Estimated by a model fitted to DFT

compound & functional & remark & work of separation (WoS) [J/m²] \\
\hline
tetragonal copper dialuminide (101) on a rhombohedral RbLuS$_2$(10-14) substrate & estimated r2SCAN+rVV10 & this method failed a lab check: work of separation & 0.69 \\
hexagonal ruthenium(10-10) on an orthorhombic RbO(011) substrate & estimated r2SCAN+rVV10 & this method failed a lab check: work of separation & 0.72 \\
orthorhombic platinum monogermanide (001) on a trigonal tantalum hemicarbide (01-11) substrate & estimated r2SCAN+rVV10 & - & 2.98 \\
fcc copper(110) on a cubic titanium cobalt antimonide (110) substrate & estimated r2SCAN+rVV10 & this method failed a lab check: work of separation & 2.61 \\
orthorhombic cobalt digermanide (111) on a monoclinic Gd$_3$BiO$_3$(100) substrate & estimated r2SCAN+rVV10 & this method failed a lab check: work of separation & 1.23 \\
hexagonal scandium monotelluride (10-13) on an orthorhombic iridium monosilicide (010) substrate & estimated r2SCAN+rVV10 & - & 2.68 \\
wurtzite-derived Zn$_2$PN$_3$(100) on a rhombohedral molybdenum disulfide (0001) substrate & estimated r2SCAN+rVV10 & - & 0.44 \\
L21 Co$_2$FeAl(111) on a cubic iron(110) substrate & estimated r2SCAN+rVV10 & - & 4.91 \\
Cmcm YSi(010) on Cmcm TlI(010) & estimated r2SCAN+rVV10 & this method failed a lab check: work of separation & 0.74 \\
chalcopyrite silver indium telluride (110) on a half-Heusler DyNiSb(110) substrate & estimated r2SCAN+rVV10 & - & 1.35 \\
trigonal Sm$_2$O$_2$Se(01-11) on a trigonal BaMg$_2$Bi$_2$(10-11) substrate & estimated r2SCAN+rVV10 & - & 0.64 \\
cubic iron(111) on a rhombohedral boron subarsenide (0001) substrate & estimated r2SCAN+rVV10 & this method failed a lab check: work of separation & 3.35 \\